Predictions of a model fitted to DFT for real and hypothetical materials (not simulated directly):

With ML-r2SCAN meta-GGA, we obtain for FrBa2GeO4F (space group I4/mcm) a static permittivity of 13.2. With ML-r²SCAN+rVV10, we obtain for Sc (0001) on corundum-structured Al₂O₃ (0001) (remark: this method failed a lab check) a work of separation of 2.04 J/m². With ML-HSE06 hybrid DFT, we obtain for Ho₃O₄I (space group Cmcm) (remark: 4f levels left out) an estimated band gap of 4.85 eV. With ML-HSE06 hybrid DFT, we obtain for the point defect Hᵢ in ZnAl₂GeAs₄ (space group I4̄) (remark: further charges may be stable) a transition level above valence band (0/-1) of 1.05 eV. Calculations on C₁₈H₂₈MnN₆O₂S₂ (space group P1̄) with ML-r²SCAN+rVV10 yield a hole mass of 21.0 m_e. With ML-r²SCAN+rVV10 with HSE06 band edges, we obtain for Pd (100)/1L MoSe₂ (remark: this method failed a lab check) an electron barrier of 0.99 eV. With ML-r²SCANh, we obtain for Ba₃Er₄O₉ (barium erbium oxide) (space group R32) an electronic permittivity of 3.76. Calculations on the (001) face of Cu₂MnGaS₄ (copper manganese gallium sulfide) (space group I4̄2m) with ML-r2SCAN meta-GGA yield a work function of 5.66 eV. With ML-r²SCAN+rVV10, we obtain for amorphous Zn78Sn14Ni8 oxide (remark: a learned potential made the glass) a Young's modulus of 100 GPa. With ML-HSE06 hybrid DFT, we obtain for Ba3Nb5O14N (space group P4bm) an electronic permittivity of 4.76. With ML-r²SCAN+rVV10 with HSE06 band edges, we obtain for the tetragonal CuAl₂ (211)/tetragonal MgH₂ (100) interface (remark: this method failed a lab check) an electron barrier of 1.52 eV. With ML-r2SCAN meta-GGA, we obtain for Ba₂Mn₂Ni₈Be₅SiN₄ (space group I4/mmm) a shear modulus of 64 GPa. With ML-r2SCAN meta-GGA, we obtain for the (001) surface of KLi4AlO4 (space group P21/c) a surface energy of 0.82 J/m2. Calculations on amorphous SiO₂/HfO₂ with a mixed-oxide dipole layer (50% Ta, 50% Tc) with ML-r2SCAN meta-GGA (remark: a learned potential made the glass; this method failed a lab check; the HfO2 is largely crystalline) yield a threshold shift of -0.252 V. With ML-r2SCAN meta-GGA, we obtain for Ca₂DyRuO₆ (calcium dysprosium ruthenium oxide) (space group P2₁/c) (remark: without LO-TO splitting) a top optical phonon of 742 cm-1. With ML-r²SCAN with HSE06 band edges, we obtain for the point defect V_Bi in SmBiW₂O₉ (samarium bismuth tungsten oxide) (space group Pnma) (at the chemical potential limit most favorable to the defect) (remark: further charges may be stable) a formation energy with Fermi level in mid gap of 2.83 eV.